Values estimated by a neural network

CsKTl₂I₈ (space group #107) by ML-r²SCAN+rVV10 => formation enthalpy -0.82 eV per atom